Estimates for ideal, clean interfaces

ML-predicted r2SCAN+rVV10 predicts that rhombohedral B6O(01-12) covered by rhombohedral BaSnF6(10-10) has a work of separation of 2 J/m².

ML-predicted r2SCAN+rVV10 predicts that Cmcm ScGe(001) on Pnma Nb2C(100) has a work of separation of 3.2 J/m².

ML-predicted r2SCAN+rVV10 predicts that the LaSeF(0001) (P6<sub>3</sub>/mmc)/Ge(111) (Fd-3m) interface has a work of separation of 0.9 J/m².

ML-predicted r2SCAN+rVV10 predicts that the PdGe(111) (Pnma)/NiS(02-21) (R3m) interface has a work of separation of 1.7 J/m².

ML-predicted r2SCAN+rVV10 gives the Co(10-10) (P6<sub>3</sub>/mmc)/LaCuO<sub>2</sub>(11-20) (R-3m) interface (remark: this method failed a lab check: work of separation) a work of separation of 1.2 J/m².

ML-predicted r2SCAN+rVV10 predicts that the LuMg(100) (Pm-3m)/LiRhO<sub>2</sub>(10-14) (R-3m) interface (remark: this method failed a lab check: work of separation) has a work of separation of 4.1 J/m².

ML-predicted r2SCAN+rVV10 gives the Os(0001) (P6<sub>3</sub>/mmc)/Mo(111) (Im-3m) interface a work of separation of 5 J/m².

ML-predicted r2SCAN+rVV10 gives Pm-3m YZn(100) on Pna21 CdP2(100) (remark: this method failed a lab check: work of separation) a work of separation of 1.9 J/m².

ML-predicted r2SCAN+rVV10 predicts that the LaRu<sub>2</sub>(111) (Fd-3m)/NbRh<sub>3</sub>(100) (Pm-3m) interface has a work of separation of 3.3 J/m².

ML-predicted r2SCAN+rVV10 gives Pm-3m YMg(100) on I4/mmm Cs2HgO2(001) (remark: this method failed a lab check: work of separation) a work of separation of 0.5 J/m².

ML-predicted r2SCAN+rVV10 gives the Ni(110) (Fm-3m)/P<sub>2</sub>O<sub>5</sub>(100) (Pnma) interface (remark: this method failed a lab check: work of separation) a work of separation of 0.6 J/m².

ML-predicted r2SCAN+rVV10 gives the Zr<sub>2</sub>InN(10-10) (P6<sub>3</sub>/mmc)/Co(111) (Fm-3m) interface a work of separation of 2.2 J/m².

ML-predicted r2SCAN+rVV10 predicts that the MnBi(10-10) (P6<sub>3</sub>/mmc)/Cu<sub>2</sub>CdGeTe<sub>4</sub>(001) (I-42m) interface (remark: this method failed a lab check: work of separation) has a work of separation of 0.7 J/m².

ML-predicted r2SCAN+rVV10 predicts that the TaSi<sub>2</sub>(10-10) (P6<sub>4</sub>22)/TiNiSn(110) (F-43m) interface (remark: this method failed a lab check: work of separation) has a work of separation of 3.1 J/m².

ML-predicted r2SCAN+rVV10 gives the LaRu<sub>2</sub>(100) (Fd-3m)/LaAlO<sub>3</sub>(01-12) (R-3c) interface (remark: this method failed a lab check: work of separation) a work of separation of 3.1 J/m².

ML-predicted r2SCAN+rVV10 gives the KMgF<sub>3</sub>(100) (Pm-3m)/Pr<sub>2</sub>O<sub>2</sub>S(01-11) (P-3m1) interface a work of separation of 0.9 J/m².